formula	symmetry	functional	remark	result
boron arsenide (001)/Nb$_3$Ir interface	-	ML-DFT (r2SCAN)	-	interfacial energy per unit area (γ$_{int}$) 1.2 J m-2
Cu$_{24}$Al$_7$Sb	No. 38	ML-DFT-PBEsol	-	formation energy per atom -0.2 eV/atom
glassy Cu–Ni–Nb (65 at.% Cu, 21 at.% Ni and 14 at.% Nb)	-	ML-DFT (r2SCAN)	a learned potential made the glass; the modulus is about 15% above a fully relaxed glass's	modulus of elasticity 107 GPa
Sr2ScO3Br	Pbcm	ML-r²SCAN+rVV10	-	isotopically pure average lattice thermal conductivity at room temperature (r2SCAN, BTE) 3 W/mK
InAsP (P content 50%)–In$_{0.3125}$Al$_{0.5625}$Ga$_{0.125}$As heterointerface, pseudomorphic on GaAs(110)	-	ML-HSE06 + spin-orbit coupling	this method failed a lab check	barrier height for holes going from the first layer to the second layer 0.3 eV
F-terminated diamond(110)/titanium aluminide interface	-	ML-DFT (r2SCAN)	-	interfacial energy per unit area (γ$_{int}$) -3.3 J m-2
C11H20AuClN2	C2/c	ML-r²SCAN+rVV10	-	shear modulus 4.5 GPa
zirconium tantalum titanium oxide glass (Ta/(Zr+Ta+Ti) = 0.35, Ti/(Zr+Ta+Ti) = 0.2)	-	ML-r²SCAN+rVV10	a learned potential made the glass	material density 6.2 g cm⁻³